{"formula": "B2 TiRe(100)/monoclinic TiO(20-1)", "xc": "ML-r2SCAN+rVV10", "closest atomic contact across the interface [angstrom]": 2.1}